ML estimates for known or invented materials.

Formula	Method	Remark	Hole barrier from the first layer into the second [eV]
InAsP (P fraction 0.3125)/In0.125Al0.625Ga0.25As0.1875Sb0.8125, strained to GaAs (001)	ML-HSE06 + spin-orbit coupling	this method failed a lab check	-0.6
Cd0.25Mg0.75S0.9375Se0.0625/GaAs0.75Sb0.25 on GaAs(001)	ML-HSE06 + spin-orbit coupling	this method failed a lab check	-2.4
InGaAs (In fraction 0.375)/aluminum phosphide, strained to Si0.75Ge0.25 (001)	ML-HSE06 + spin-orbit coupling	this method failed a lab check	1.3
GaAsSb (Sb fraction 0.25)/indium arsenide, strained to GaAs (001)	ML-HSE06 + spin-orbit coupling	this method failed a lab check	0.0
indium antimonide/SiGe (Ge fraction 0.75), strained to GaP0.6875Sb0.3125 (001)	ML-HSE06 + spin-orbit coupling	this method failed a lab check	1.0
GeSn (Sn fraction 0.0625)/GaAsSb (Sb fraction 0.625), strained to Al0.5Ga0.5As (110)	ML-HSE06 + spin-orbit coupling	this method failed a lab check	-0.1
Al0.1875Ga0.8125N/In0.3125Al0.6875N on Al0.875Ga0.125N(0001)	ML-HSE06 + spin-orbit coupling	this method failed a lab check	-0.2
InGaAs (In fraction 0.4375)/Zn0.3125Cd0.4375Mg0.25S, strained to GaAs (001)	ML-HSE06 + spin-orbit coupling	this method failed a lab check	1.8